Estimates, from a fitted model

# ML-estimated thermal conductivity [W/(m K)]; ML-estimated Debye temperature [K]; ML-estimated melting point [K]; ML-estimated rigidity [GPa]; ML-estimated volume per atom [Å^3]
Ca0.05Sr0.95F2 is 4.97, 380, 1641, 34.8, 16.1
Ca0.28Sr0.72F2 is 3.66, 400, 1593, 36.1, 15.4
Sr3Cu2Co2O5Se2 is 2.00, 290, 1541, 40.8, 15.0
Pr2Yb2Lu2Si6O21 is 3.62, 470, 2157, 64, 12.9
HfVP is 17.6, 440, 2475, 114, 15.0
BaSiAg2O4 is 1.20, 270, 1413, 26.0, 15.0
K6Ge2Se7 is 0.92, 180, 967, 8.2, 32
Rb3Bi2I6Cl3 is 0.236, 120, 796, 6.9, 41